Machine-learning estimates, not calculations

β-gallia, pair made of a substitutional strontium impurity at the gallium site and a substitutional magnesium impurity at the gallium site (Sr_Ga–Mg_Ga) by ML-hybrid DFT (HSE06) -> association energy (Mg_Ga′ + Sr_Ga^{×} -> (Mg_Ga-Sr_Ga)′, positive means attraction) 0.25 eV
hexagonal boron nitride, pair made of a substitutional gallium impurity at the nitrogen site and boron on the nitrogen site (Ga_N–B_N) by ML-estimated hybrid DFT (HSE06) -> association energy (B_N^{×} + Ga_N^{••} -> (B_N-Ga_N)^{••}, positive means attraction) 2.34 eV
InGaZnO4 (space group P2/m), B on Ga's site next to Sn on Ga's site, an ordered alloy by ML-predicted hybrid DFT (HSE06) -> association energy (neutral pair from neutral constituents, positive means attraction) 0.17 eV
α-gallium mononitride, pair made of a substitutional lithium impurity at the gallium site and a substitutional hafnium impurity at the gallium site (Li_Ga–Hf_Ga) by ML-hybrid DFT (HSE06) -> association energy (Hf_Ga^{•} + Li_Ga′ -> (Hf_Ga-Li_Ga)^{×}, positive means attraction) 0.75 eV
m-zirconium oxide, pair made of a substitutional phosphorus impurity at the oxygen site and a substitutional lithium impurity at the zirconium site (P_O–Li_Zr) by ML-estimated hybrid DFT (HSE06) -> association energy (neutral pair from neutral constituents, positive means attraction) 6.81 eV
diamond-cubic germanium (space group Fd-3m), pair made of chromium at an interstitial site and substitutional bismuth (Cr_i–Bi_Ge) by ML-hybrid DFT (HSE06) -> association energy (Bi_Ge^{•} + Cr_i^{•} -> (Bi_Ge-Cr_i)^{••}, positive means attraction) -0.15 eV
zincblende zinc monoselenide, pair made of a substitutional lithium impurity at the zinc site and a substitutional lithium impurity at the zinc site (Li_Zn–Li_Zn) by surrogate hybrid DFT (HSE06) -> association energy (Li_Zn′ + Li_Zn′ -> (Li_Zn-Li_Zn)′′, positive means attraction) -0.43 eV
rhombohedral lanthanum aluminum oxide (space group R-3c), pair made of a lanthanum-site vacancy and a lanthanum-site vacancy (V_La–V_La) by estimated hybrid DFT (HSE06) -> association energy (V_La′′′ + V_La′′′ -> (V_La-V_La)′′′′′′, positive means attraction) -1.33 eV
c-indium sesquioxide, pair made of a substitutional potassium impurity at the indium site and a substitutional gallium impurity at the indium site (K_In–Ga_In) by ML-estimated hybrid DFT (HSE06) -> association energy (Ga_In^{×} + K_In′ -> (Ga_In-K_In)′, positive means attraction) 0.66 eV
beta-trisilicon tetranitride, pair made of potassium at an interstitial site and a substitutional hafnium impurity at the silicon site (K_i–Hf_Si) by surrogate hybrid DFT (HSE06) -> association energy (Fermi energy at the conduction band edge, positive means attraction) 0.05 eV
rutile germanium oxide, pair made of carbon at an interstitial site and a substitutional aluminum impurity at the germanium site (C_i–Al_Ge) by ML-estimated hybrid DFT (HSE06) -> association energy (Al_Ge′ + C_i^{••••} -> (Al_Ge-C_i)^{•••}, positive means attraction) 2.28 eV
C (carbon) (space group Fd-3m), pair made of chlorine at an interstitial site and substitutional boron (Cl_i–B_C) by estimated hybrid DFT (HSE06) -> association energy (B_C′ + Cl_i^{•} -> (B_C-Cl_i)^{×}, positive means attraction) 2.01 eV
sphalerite zinc telluride, pair made of a zinc-site vacancy and a substitutional sulfur impurity at the tellurium site (V_Zn–S_Te) by ML-estimated hybrid DFT (HSE06) -> association energy (neutral pair from neutral constituents, positive means attraction) 0.24 eV
HfZrO4 (space group Pc), Fe on Hf's site next to Ta on Hf's site, an ordered alloy by estimated hybrid DFT (HSE06) -> association energy (Fermi energy at the conduction band edge, positive means attraction) -1.05 eV
2H-molybdenum(IV) sulfide (space group P63/mmc), pair made of a substitutional tin impurity at the molybdenum site and sulfur on the molybdenum site (Sn_Mo–S_Mo) by ML-hybrid DFT (HSE06) -> association energy (S_Mo^{×} + Sn_Mo^{×} -> (S_Mo-Sn_Mo)^{×}, positive means attraction) 0.29 eV
α-quartz SiO2 (space group P3221), Mg on Si's site next to Y on Si's site by ML-estimated hybrid DFT (HSE06) -> association energy (neutral pair from neutral constituents, positive means attraction) 2.99 eV
wurtzite zinc monoxide (space group P63mc), pair made of beryllium at an interstitial site and a substitutional indium impurity at the zinc site (Be_i–In_Zn) by surrogate hybrid DFT (HSE06) -> association energy (In_Zn^{•} + Be_i^{••} + 2 e⁻ -> (In_Zn-Be_i)^{•}, positive means attraction) -0.57 eV
wurtzite AlN (space group P63mc), Hf on Al's site next to Te on N's site by surrogate hybrid DFT (HSE06) -> association energy (Hf_Al^{×} + Te_N^{•} -> (Hf_Al-Te_N)^{•}, positive means attraction) 0.6 eV
alpha-aluminium oxide, pair made of a substitutional strontium impurity at the aluminum site and a substitutional indium impurity at the aluminum site (Sr_Al–In_Al) by ML-predicted hybrid DFT (HSE06) -> association energy (In_Al′′ + Sr_Al′ -> (In_Al-Sr_Al)′′′, positive means attraction) -0.33 eV
anatase (titanium(IV) oxide), pair made of a substitutional lanthanum impurity at the titanium site and a substitutional arsenic impurity at the titanium site (La_Ti–As_Ti) by ML-estimated hybrid DFT (HSE06) -> association energy (Fermi energy at mid-gap, positive means attraction) 0.35 eV
cubic scandium(III) oxide, pair made of a substitutional tellurium impurity at the oxygen site and a substitutional lithium impurity at the scandium site (Te_O–Li_Sc) by ML-predicted hybrid DFT (HSE06) -> association energy (Li_Sc′′ + Te_O^{••} -> (Li_Sc-Te_O)^{×}, positive means attraction) 2.92 eV
2H-tungsten(IV) sulfide, pair made of a substitutional boron impurity at the tungsten site and a substitutional boron impurity at the tungsten site (B_W–B_W) by ML-hybrid DFT (HSE06) -> association energy (B_W^{×} + B_W^{×} -> (B_W-B_W)^{×}, positive means attraction) 0.81 eV
ferroelectric orthorhombic hafnium dioxide, pair made of beryllium at an interstitial site and a substitutional tantalum impurity at the hafnium site (Be_i–Ta_Hf) by ML-hybrid DFT (HSE06) -> association energy (Ta_Hf′′′′′ + Be_i′′ -> (Ta_Hf-Be_i)′′′′′′′, positive means attraction) -0.13 eV
tetragonal rutile tin(IV) oxide, pair made of an oxygen-site vacancy and a substitutional beryllium impurity at the tin site (V_O–Be_Sn) by ML-estimated hybrid DFT (HSE06) -> association energy (neutral pair from neutral constituents, positive means attraction) 5.27 eV